Compound  Symmetry  Functional  Hole density of states mass [m_e]
rhombohedral Mg2BO3I  R-3c  ML-r2SCAN  6
monoclinic TiGa4InSc3ZnO15  C2/m  ML-r2SCAN  5
monoclinic Na2Cr2TiS6 (sodium chromium titanium sulfide)  C2/m  ML-r2SCAN  2.4
tetragonal Cs2Na4Zn2O5 (cesium sodium zinc oxide)  P42/mnm  ML-r2SCAN+rVV10  12
triclinic Ca3Bi2F12 (calcium bismuth fluoride)  P1  ML-r2SCAN  8
monoclinic Fe8SnO12 (iron tin oxide)  P21/m  ML-r2SCAN+U  9
Cs2GeSe3  P-1  ML-r2SCAN+rVV10  5
monoclinic Na2CeVF8 (sodium cerium vanadium fluoride)  P2/m  ML-r2SCAN+U  24
monoclinic UH12C18O8  P21  ML-r2SCAN+rVV10  8
orthorhombic K2Ge2O5  Ccc2  ML-r2SCAN  14
triclinic Ga2NiVO8 (gallium nickel vanadium oxide)  P-1  ML-r2SCAN+U  3.4
rhombohedral MgMnF6 (magnesium manganese fluoride)  R-3  ML-r2SCAN+U+rVV10  11
triclinic C17H15ZnF2N2O2  P-1  ML-r2SCAN+rVV10  9
tetragonal Cs4SiGe3  P42/nmc  ML-r2SCAN+rVV10  5
rhombohedral ThH2I2  R-3m  ML-r2SCAN+rVV10  2.2
orthorhombic K2Li14Ti3O14 (potassium lithium titanium oxide)  Immm  ML-r2SCAN  6
SnZnTe2  Pm  ML-r2SCAN+rVV10  0.7
monoclinic K2MgZn2O4 (potassium magnesium zinc oxide)  C2/m  ML-r2SCAN  6
triclinic C16H26Cl2N2Se16  P-1  ML-r2SCAN+rVV10  6
orthorhombic Dy2TeSe2  Pnma  ML-r2SCAN+rVV10  0.6
KGdW2O8  C2/c  ML-r2SCAN  7
monoclinic RbMnGe3N3  P21/c  ML-r2SCAN  5
triclinic C12H12Cl2CoN4O10  P-1  ML-r2SCAN+rVV10  11
NdGdBi2O8  Cm  ML-r2SCAN  6
orthorhombic NaSiGaO4  Pna21  ML-r2SCAN  10
monoclinic NiAlO7Se2  P21/c  ML-r2SCAN+U  9
BaCaGaF7  P2/c  ML-r2SCAN+U  16
monoclinic ZnSr2AsN  P21/m  ML-r2SCAN+rVV10  0.5
monoclinic FrZn4BO11P2  P21/m  ML-r2SCAN  11
triclinic Ba3Si3O10H2  P-1  ML-r2SCAN  10
hexagonal Rb4Np3O10 (rubidium neptunium oxide)  P63/mmc  ML-r2SCAN+U  13
orthorhombic Mg2GaVN4 (magnesium gallium vanadium nitride)  Pmn21  ML-r2SCAN  2.7